Calculated results with some random noise added

Task: estimate the approximate HSE06 result for B on Al's site next to S on N's site in wurtzite AlN.
Answer: binding energy (positive if they attract) (between neutral defects) 1.22 eV

Task: estimate the approximate HSE06 result for the C_O-H_i complex in monoclinic HfO2.
Answer: fixed-charge binding energy (q = -1) 2.06 eV

Q: What does approximate HSE06 give for one H atom in an interstitial position directly beside H at an interstitial site in rutile GeO2?
A: The E_B (neutral) is -0.64 eV.

Q: What does approximate r2SCAN give for Zn atom at an interstitial site in the 0 charge state in HfSiO4 in I41/amd (zircon-type)?
A: The migration barrier (along [0 0 1]) is 0.94 eV.

Task: estimate the approximate HSE06 result for an Al atom occupying a Si site paired with S replacing an O atom in α-quartz SiO2.
Answer: binding energy for all-neutral constituents 2.07 eV

Q: What does approximate HSE06 give for Sn on Ga's site next to interstitial F in wurtzite GaN in P63mc (remark: F_i can rearrange into a lower defect)?
A: The binding energy (positive if they attract) (between neutral defects) is 3.47 eV.

Task: estimate the approximate HSE06 result for the Al_Ga-V_O complex in β-Ga2O3 (remark: Al_Ga–v_O(+2) has rearranged away from the named sites).
Answer: thermodynamic charge transition level (+2/0) from the valence band 3.17 eV

Q: What does approximate HSE06 give for nitrogen replacing an oxygen atom beside substitutional carbon on the oxygen sublattice in α-Al2O3?
A: The binding energy for E_F pinned at mid-gap is 0.85 eV.

Task: estimate the approximate HSE06 result for an extra, interstitial H atom beside Se substituting for P in zinc-blende InP in F-43m.
Answer: binding energy at E_F = the valence band's top -0.72 eV

Task: estimate the approximate HSE06 result for the C_O-Y_Zr pair in monoclinic ZrO2 (remark: C_O–Y_Zr(+5) may not be converged).
Answer: position of the +5/+3 level above the VBM 3.02 eV

Q: What does approximate HSE06 give for N at an O site next to substitutional Y on the Sn sublattice in litharge-type SnO (remark: N_O–Y_Sn(0) has rearranged away from the named sites)?
A: The pair binding energy (N_O(-1) + Y_Sn(+1) → N_O–Y_Sn(0)) is -0.04 eV.

Task: estimate the approximate HSE06 result for a nearest-neighbor pair of substitutional S on the O sublattice and substitutional Na on the Zn sublattice in wurtzite ZnO in P63mc (remark: a level of Na_Zn may be missing).
Answer: binding energy at E_F = mid-gap -0.02 eV

Q: What does approximate HSE06 give for Pt in place of one Si atom next to interstitial O in diamond cubic Si in Fd-3m?
A: The binding energy of the pair in charge state +1 is 0.34 eV.

Task: estimate the approximate HSE06 result for a B vacancy beside C replacing a N atom in c-BN (remark: C_N–v_B can rearrange into a lower defect).
Answer: pair binding energy (C_N(-1) + v_B(0) → C_N–v_B(-1)) 1.21 eV

Q: What does approximate HSE06 give for a complex of substitutional N on the O sublattice and Si at an Y site in cubic Y2O3 in Ia-3?
A: The binding energy (positive if they attract) (N_O(+1) + Si_Y(+1) → N_O–Si_Y(+2)) is 0.88 eV.

Q: What does approximate HSE06 give for one As atom in place of a host Ga atom and the Sn-on-Ga substitution side by side in zinc-blende GaAs?
A: The ε(+2/+1) measured down from the conduction band edge is 1.28 eV.

Task: estimate the approximate r2SCAN result for the +6 state of Mo on interstitial sites in bixbyite In2O3 (remark: r2SCAN's barrier changed by -0.56 eV from the smaller supercell to the larger, so it may not be converged in the cell's size; In r2SCAN another form that isn't compact lies up to 0.7 eV below the one that the barrier counts from; The lowest form's or the saddle's largest moves, in the smaller cell and then in HSE06, add up to over 0.8 Å, so HSE06's value is less sure).
Answer: migration barrier (in all three dimensions) 2.67 eV

Q: What does approximate HSE06 give for O at an interstitial site in the first coordination shell of P on the Si sublattice in β-Si3N4 in P63/m?
A: The transition level above valence band (+1/0) is 1.77 eV.

Task: estimate the approximate HSE06 result for the nearest-neighbour pair of one H atom in an interstitial position and B at a site normally held by Si in 4H-SiC in P63mc.
Answer: binding energy (Fermi level at the valence band's top) 1.76 eV

Task: estimate the approximate HSE06 result for a vacancy left by a missing P atom immediately neighbouring a single S atom replacing P in zinc-blende GaP in F-43m (remark: S_P–v_P can rearrange into a lower defect; v_P can rearrange into a lower defect).
Answer: complex binding energy for total charge +2 -0.69 eV